Estimates only: a machine-learned model predicted what each named method would give, and no value below is a calculation or measurement. Some random noise has been added.

The short answer is that the surrogate HSE06 defect-pair binding energy (all species neutral, positive for attraction) for the first-neighbour pair formed by a single Sr atom replacing Si and Cu on the Si sublattice in SiGe (F-43m) is about 1.1 eV.
Applied to a pair of adjacent defects in SiGe, ordered as zinc blende (the real alloy is random) comprising F occupying one Si site and Cu substituting for Ge, surrogate HSE06 gives the neutral binding energy (referenced to the two isolated neutral defects, positive if pairing is favoured) as about 1.77 eV.
When the nearest-neighbour pair of a single Na interstitial and the Mn-on-Si substitution in Si (Fd-3m) is treated with surrogate HSE06, the pair stabilization energy (energy saved by combining two neutral defects into a neutral complex) is about 1.5 eV.
The surrogate HSE06 data give the full dissociation energy (cost of separating the cluster into a vacancy and individual dopants, all neutral) for a vacancy with one B and one Bi on neighbouring lattice sites in silicon as about 3.1 eV.
The total cluster binding energy that surrogate HSE06 assigns to a vacancy with three Ga on neighbouring lattice sites in Ge (Fd-3m) (remark: all defects neutral) is 1.4 eV.
We consider a pair of adjacent defects in Ge (Fd-3m) comprising the Zn-on-Ge substitution and Ta substituting for Ge, for which the surrogate HSE06 binding energy (drop in energy from two distant neutral defects to one neutral pair) is 0.7 eV.
